Estimated by a model fitted to DFT

Crystal; Space group; Case; Functional; Result
monoclinic HfO2; -; one Sc atom in place of a host Hf atom and the Be-on-Hf substitution on neighbouring sites; estimated HSE06; binding energy (positive if they attract) (Be_Hf(0) + Sc_Hf(-1) → Be_Hf–Sc_Hf(-1)) 0.6 eV
wurtzite AlN; P63mc; In substituting for Al next to an extra, interstitial O atom; estimated HSE06; binding energy for In_Al(0) + O_i(0) → In_Al–O_i(0) -0.04 eV